Machine-learning estimates, not calculations

surrogate r2SCAN+rVV10 gives the CaMg2N2 (0001)/KLuS2 (10-11) interface a work of separation of 0.37 J m⁻².